Properties predicted by machine learning for known or invented materials (not calculations)

| compound | space group | case | method | remark | result |
|---|---|---|---|---|---|
| Al25Zn4Ga6 | R32 | (11-23) surface | ML-DFT-r2SCAN | - | surface energy σ 0.85 J m-2 |
| InAl3N4 | Cm | point defect N_Al | ML-DFT-HSE06 | further charges may be stable | (1-/0) thermodynamic transition level above the valence band edge 2.20 eV |
| non-crystalline As18Te33Se49 | - | - | ML-r2SCAN+D3 | a learned potential made the glass | formation energy per atom 0.05 eV atom⁻¹ |
| Ru2Si on Ga2AsP(001) | - | - | ML-DFT-r2SCAN | - | specific interface energy γi 0.95 J m-2 |
| La2Pd4GaB3 | P-4m2 | - | ML-DFT-r2SCAN | - | plasma energy 4.10 eV |
| CaAu2Bi2 | P4/nmm | (001) surface | ML-r2SCAN+rVV10 | - | vacuum work function 4.24 eV |
| AgPtTe4 | C2/m | (11-2) surface | ML-r2SCAN+rVV10 | - | vacuum work function 4.83 eV |
| non-crystalline Si0.92Ti0.08O1.66N0.226 | - | - | an ML model of a learned potential | - | ρ 2.36 g/cm^3 |
| non-crystalline Si0.53Y0.32Ta0.15O1.232N0.456 | - | - | ML-DFT-r2SCAN | a learned potential made the glass | formation energy per atom -2.65 eV atom⁻¹ |
| Cu2TeCl6 | R-3 | - | ML-r2SCAN+rVV10 | - | mh* 8.2 m0 |
| K3MgNp2V3O10 | P-3m1 | - | ML-DFT-r2SCAN | - | estimated E_gap 0.77 eV |
| FrBaTaCoS5 | P21/m | - | ML-DFT-HSE06 | - | estimated E_gap 2.54 eV |